A fitted model's guesses.

According to an ML model of the study of adsorption in HSE06+D4 (starting from r2SCAN+rVV10's structures), the monoclinic Nb3O26SbTi8 (001) surface (P2/m, monoclinic) has a HSE06-D4 Ead of S of 1.08 eV.
At the ML model of the study of adsorption in HSE06 (starting from r2SCAN's structures) level, the tetragonal InMg4SiTl (001) surface (I-4, tetragonal) shows an Ead of H using HSE06 of -0.05 eV.
At the ML model of the study of adsorption in HSE06 (starting from r2SCAN's structures) level, the monoclinic MoN4Ti2 (111) surface (P2/m, monoclinic) shows an Ead of O using HSE06 of 0.39 eV.
According to ML-RPBE, the orthorhombic Co8Mn11 (101) surface (Pnma, orthorhombic) has a RPBE adsorption energy of H of -0.64 eV.
According to ML-RPBE, the monoclinic Au2Ba3Rh2 (20-1) surface (C2/m, monoclinic) has a RPBE adsorption energy of Cl of -2.46 eV.
According to ML-RPBE, the (100) surface of Cr7CoAs8 (P-421m) has a RPBE adsorption energy of H of -0.15 eV.
At the ML-RPBE level, the triclinic Ge4NaO13Pr3 (100) surface (P-1, triclinic) shows a RPBE adsorption energy of H of 0.76 eV.
At the ML-RPBE level, the hexagonal Hf2Si3Ti3 (0001) surface (P63/mcm, hexagonal) shows a RPBE adsorption energy of O of -3.14 eV.
At the ML-RPBE level, the orthorhombic Ir6NbTi5 (123) surface (Immm, orthorhombic) shows a RPBE adsorption energy of H of -0.62 eV.
According to ML-RPBE, the orthorhombic CuGa3Zr3 (011) surface (Cmcm, orthorhombic) has a RPBE adsorption energy of Cl of -2.13 eV.
At the ML-r2SCAN level, the rhombohedral Cr3Ge2Nb3 (10-11) surface (R32, rhombohedral) shows a DFT-r2SCAN CO adsorption energy of -2.71 eV.
At the ML-RPBE level, the hexagonal Al3La5Mg (10-12) surface (P63/mcm, hexagonal) shows a RPBE adsorption energy of C of 1.72 eV.
At the ML-RPBE level, the cubic AgIrScZr (110) surface (F-43m, cubic) shows a RPBE adsorption energy of S of -2.74 eV.
According to an ML model of the study of adsorption in HSE06+D4 (starting from r2SCAN's structures), the cubic C2GeSi (110) surface (F-43m, cubic) has a HSE06-D4 Ead of S of -1.50 eV.
At the ML-RPBE level, the monoclinic Co2Mg3O7 (11-1) surface (P2/c, monoclinic) shows a RPBE adsorption energy of N of 1.49 eV.
According to an ML model of the study of adsorption in HSE06+D4 (starting from r2SCAN's structures), the monoclinic Bi10O24Te3 (100) surface (C2, monoclinic) has a HSE06-D4 Ead of H of -0.82 eV.
At the ML-r2SCAN level, the (111) surface of NiZnSb (F-43m) shows a DFT-r2SCAN CO adsorption energy of -1.53 eV.
According to an ML model of the study of adsorption in HSE06+D4 (starting from r2SCAN's structures), the (10-11) surface of Nb3Te4 (R-3) has a HSE06-D4 Ead of H of -0.32 eV.
According to an ML model of the study of adsorption in HSE06 (starting from r2SCAN's structures), the tetragonal As2CdP6Si (100) surface (I4/mmm, tetragonal) has a ΔE_ads(OH) at the HSE06 level of -0.21 eV.
At the ML-r2SCAN level, the (011) surface of CoNi3Ir2 (Fddd) shows a r2SCAN-calculated hydrogen adsorption energy ΔE_H of -0.68 eV.
According to an ML model of the study of adsorption in HSE06 (starting from r2SCAN's structures), the triclinic BaHf15O31 (1-31) surface (P1, triclinic) has a ΔE_ads(CO) at the HSE06 level of -0.53 eV.
According to ML-r2SCAN, the (110) surface of V (Im-3m) has a DFT-r2SCAN H2O adsorption energy of -0.86 eV.
According to ML-RPBE, the hexagonal AlMg2Rh (0001) surface (P63/mmc, hexagonal) has a RPBE adsorption energy of N of 0.12 eV.
At the ML-RPBE level, the orthorhombic Ag2Bi2La (001) surface (Cmcm, orthorhombic) shows a RPBE adsorption energy of O of -0.31 eV.